Estimates for ideal, clean interfaces

1. tetragonal Mo₃B₂ (100) grown on tetragonal Ba₂PbO₄ (112): ML-estimated r²SCAN+rVV10 (remark: this method failed a lab check: work of separation) work of separation W_sep 3.32 J m⁻²
2. cubic Co₂MnSi (110) grown on cubic ScPtSb (110): ML-estimated r²SCAN+rVV10 (remark: this method failed a lab check: work of separation) work of separation W_sep 2.7 J m⁻²